Please note that all values here are machine-learned estimates of the indicated method's results, not actual calculations or measurements. Some random noise has been added.

We report the ML-estimated r2SCAN meta-GGA bulk-to-interface transfer energy (dopant energy at the best interface site minus that in the semiconductor) for Li at an interstitial site at the interface between LaZn4 and Si(001) (remark: an idealized interface) as about -0.05 eV.
The ML-estimated r2SCAN meta-GGA prediction for the segregation energy (dopant energy at the best interface site minus that inside the semiconductor) of one Pd atom in an interstitial position at an interface site in the NiSi/Ge(001) stack (remark: an idealized interface) is -1.80 eV.
Based on ML-estimated r2SCAN meta-GGA, the interface segregation energy for one Cl atom in an interstitial position at the interface between Ta (bcc) and Si(110) (remark: an idealized interface) is estimated at -3.85 eV.
Going by ML-estimated r2SCAN meta-GGA, the segregation energy (negative when the best interface site is more stable than a site inside the semiconductor) for interstitial O located at the Ge(110)/Ni2In boundary (remark: an idealized interface) should be -2.2 eV.
In the case of an interstitial Zr atom at an interface site in the TiNi2Ga/Si(001) stack (remark: an idealized interface), the interfacial dopant segregation energy from ML-estimated r2SCAN meta-GGA is about -1.71 eV.
In the ML-estimated r2SCAN meta-GGA description of B on the Si sublattice at the interface that Si(001) forms with NbGe2 (remark: an idealized interface), the dopant segregation energy is -0.21 eV.
The ML-estimated r2SCAN meta-GGA interface segregation energy (lowest-energy interface site minus semiconductor bulk site) for the Hf_i defect at the buried interface of FeGe-covered Ge(110) (remark: an idealized interface) is -4.00 eV.
For the interface segregation energy of the Pt3Si/Ge(111) heterointerface hosting an interstitial Cr atom (remark: an idealized interface), ML-estimated r2SCAN meta-GGA yields -2.3 eV.
Based on ML-estimated r2SCAN meta-GGA, the bulk-to-interface transfer energy (dopant energy at the best interface site minus that in the semiconductor) for the BaGe6/Si(001) heterointerface hosting Ag at an interstitial site (remark: an idealized interface) is estimated at -2.3 eV.
The predicted bulk-to-interface transfer energy (dopant energy at the best interface site minus that in the semiconductor) for the La (fcc)/Si(111) interface with the Cr_i defect (remark: an idealized interface), using ML-estimated r2SCAN meta-GGA, is about -1.14 eV.
The segregation energy (best interface site versus semiconductor bulk, negative values favour pile-up) that ML-estimated r2SCAN meta-GGA assigns to vanadium at an interstitial site at the boundary between Ge(001) and a film of Sb (remark: an idealized interface) is -1.54 eV.
For the TiSi/SiGe(001) interface with one S atom in an interstitial position (remark: an idealized interface), we find the ML-estimated r2SCAN meta-GGA segregation energy (energy change on moving the dopant from inside the semiconductor to its most stable interface site) to be -2.3 eV.
The value we adopt for the ML-estimated r2SCAN meta-GGA segregation energy (best interface site versus semiconductor bulk, negative values favour pile-up) of Be occupying one Si site at the plane of contact between Nb2Se3 (relaxed from COD 2107255) and Si(110) (remark: an idealized interface) is -1.9 eV.
Result for one Sn atom in place of a host Si atom at the interface of Si(001) with an overlayer of a-AlO1.29N0.14 (remark: an idealized interface; a learned potential made the glass), ML-estimated r2SCAN meta-GGA level, dopant segregation energy (best interface site relative to the semiconductor interior, negative if the interface is preferred): -0.7 eV.
Modelling a single Pd interstitial at the Ge(001) face beneath a layer of Hf (hcp) (remark: an idealized interface) with ML-estimated r2SCAN meta-GGA, one finds that the segregation energy (dopant energy at the best interface site minus that inside the semiconductor) is about -2.3 eV.
Evaluating the segregation energy (minimum dopant energy over interface sites minus its energy within the semiconductor) for the Zr5Ge3 (Mn5Si3 type)/Si(110) heterointerface hosting C on the Si sublattice (remark: an idealized interface) with ML-estimated r2SCAN meta-GGA gives about -1.31 eV.
For N on the Si sublattice at the interface that Si(001) forms with a-Ta0.7La0.3O2.2 (remark: an idealized interface; a learned potential made the glass), we find the ML-estimated r2SCAN meta-GGA segregation energy (minimum dopant energy over interface sites minus its energy within the semiconductor) to be -1.54 eV.
Modelling an extra Ni atom between lattice sites at the junction of Ti5Si3 (Mn5Si3 type) and Ge(110) (remark: an idealized interface) with ML-estimated r2SCAN meta-GGA, one finds that the segregation energy (negative when the best interface site is more stable than a site inside the semiconductor) is -2.4 eV.
